Surrogate-model predictions

crystal; symmetry; system; functional; remark; result
diamond (C); -; nearest-neighbour configuration of the Fe_i defect and a single Be atom replacing C; surrogate HSE06; -; reaction energy gain for Be_C(-1) + Fe_i(+1) → Be_C–Fe_i(0) 4.21 eV
β-Si3N4; -; In on the Si site paired with substitutional Zn on the Si sublattice; surrogate HSE06; -; fixed-charge binding energy for In_Si(0) + Zn_Si(0) → In_Si–Zn_Si(0) 0.54 eV
zinc-blende GaAs; -; O interstitial and H at an interstitial site side by side; ML-predicted HSE06; -; binding energy when E_F lies at mid-gap 0.46 eV
monoclinic ZrO2; -; O atom at an interstitial site beside Se replacing an O atom; surrogate HSE06; shallow levels aren't counted; charge transition level (+2/0) below the conduction band minimum 3.23 eV
diamond cubic Si; Fd-3m; Pd occupying one Si site with the Be_i defect as its nearest neighbour; estimated HSE06; shallow levels aren't counted; position of the +1/0 level above the VBM 0.47 eV
corundum (Al2O3); -; nearest-neighbor pair of tungsten in place of one aluminum atom and germanium in place of one aluminum atom; estimated HSE06; -; energy released by the reaction Ge_Al(-2) + W_Al(-2) → Ge_Al–W_Al(-4) 0.03 eV
rock-salt MgO; -; nearest-neighbor pair of a V_O vacancy and a vacant magnesium site; ML-predicted HSE06; -; binding energy for all-neutral constituents 7.04 eV
monoclinic HfO2; -; Sr_Hf-Co_i pair; ML-estimated HSE06; -; binding energy evaluated at mid-gap 1.25 eV
SiC; P63mc; vacancy-assisted Sc on C sites (with V_C) [-1], 4H; surrogate r2SCAN; -; long-range migration barrier 4.63 eV
GaSb-I; -; complex of a Cl atom occupying a Sb site and Cl replacing a Sb atom; ML-predicted HSE06; -; reaction energy gain for Cl_Sb(0) + Cl_Sb(0) → Cl_Sb–Cl_Sb(0) 0.69 eV
ceria (CeO2); Fm-3m; C atom occupying a Ce site next to interstitial Cr; ML-predicted HSE06; shallow levels aren't counted; transition level for 0/-1 relative to the VBM 2.65 eV
zinc-blende InP; -; As on In's site next to Cl on P's site; ML-predicted HSE06; -; equilibrium binding energy at mid-gap 0.93 eV
rutile GeO2; -; 0 state of C substituting O and migrating via a O vacancy; ML-estimated r2SCAN; -; migration barrier 2.84 eV
Ga2O3; -; vacancy-mediated Cu_Ga (V_Ga partner), q = -4, β-phase; ML-predicted HSE06; -; kinetic barrier to long-range diffusion 1.86 eV
Ge-I; -; substitutional Ni on the Ge site and the Ge monovacancy on neighbouring sites; surrogate HSE06; -; binding energy (positive if they attract) (Ni_Ge(0) + v_Ge(-2) → Ni_Ge–v_Ge(-2)) 1.54 eV
tungstenite (WS2); P6_3/mmc; complex formed by Mg at the W position and an interstitial vanadium atom; ML-estimated HSE06; -; binding energy Eb for neutral defects (> 0 is attractive) 3.6 eV
Hf0.5Zr0.5O2 in hafnia's polar orthorhombic form, with Hf and Zr in alternate (001) planes; -; La substituting for Hf next to a single Ag atom replacing Zr; ML-estimated HSE06; -; E_B (neutral) 0.98 eV
MoS2; P63/mmc; Sc_int with charge +3, bulk 2H; estimated r2SCAN; -; migration barrier 1.35 eV
cubic BAs; -; interstitial F in the first coordination shell of the Sc-on-B substitution; surrogate HSE06; shallow levels aren't counted; ε(+1/-1) − E_V 0.47 eV
InGaZnO4; P2/m; Nb on Ga's site next to Sr on Ga's site, an ordered alloy; ML-estimated HSE06; shallow levels aren't counted; +2/+1 ionization level above the VBM 0.15 eV
wurtzite AlN; -; one N atom in an interstitial position next to a single W atom replacing Al; surrogate HSE06; shallow levels aren't counted; +1/0 thermodynamic level (from VBM) 2.64 eV
Cu2O; Pn-3m; complex of Ga occupying one Cu site and Zr on the Cu sublattice at nearest-neighbour separation; surrogate HSE06; shallow levels aren't counted; transition level for +2/+1 relative to the VBM 0.65 eV
La2O3; P-3m1; Ta(i) [+2], hexagonal; ML-r2SCAN; -; migration enthalpy 1.68 eV
HfSiO4; I41/amd; Ga on the Si sublattice in the first coordination shell of W occupying one Hf site; ML-estimated HSE06; shallow levels aren't counted; transition level above valence band (-2/-3) 6.65 eV
NiSi2; -; As_Ni with a neighbouring V_Ni, fluorite-type; ML-r2SCAN; -; migration barrier 3.09 eV
alpha-quartz SiO2; P3221; Al on Si's site next to N on O's site; surrogate HSE06; -; binding energy for E_F pinned at the valence band's top 3.19 eV
fluorite CaF2; -; Ta occupying one Ca site next to Cl at an interstitial site; surrogate HSE06; -; binding energy for Ta_Ca(+3) + Cl_i(0) → Ta_Ca–Cl_i(+3) 0.38 eV
anatase TiO2; I41/amd; Ge in place of one Ti atom paired with Li at a Ti site; surrogate HSE06; shallow levels aren't counted; transition level above valence band (0/-1) 1.32 eV
In2O3; -; +1 state of Cl_O with a neighbouring V_O, bixbyite; estimated r2SCAN; -; hopping barrier for long-range diffusion 2.65 eV
cubic AlAs; -; one Cl atom in an interstitial position in the first coordination shell of an empty Al lattice site; ML-HSE06; -; binding energy for v_Al(-3) + Cl_i(+1) → v_Al–Cl_i(-2) 2.38 eV
wurtzite GaN; -; Cd on Ga's site next to Sr on Ga's site; ML-estimated HSE06; -; reaction energy gain for Cd_Ga(-1) + Sr_Ga(0) → Cd_Ga–Sr_Ga(-1) 0.28 eV
bulk hexagonal BN; -; complex of Ca at a B site and Na in place of one B atom; surrogate HSE06; shallow levels aren't counted; +2/+1 thermodynamic level (from VBM) 0.1 eV